Properties predicted by machine learning for materials that may not exist

ML-DFT-r2SCAN gives Pt7YSi2 (I4/mmm) a plasma frequency ωp of 4.3 eV.

ML-r2SCAN+rVV10 predicts that Ca (111) on a TaB (111) substrate (remark: this method failed a lab check) has an interfacial work of separation of 2.3 J/m2.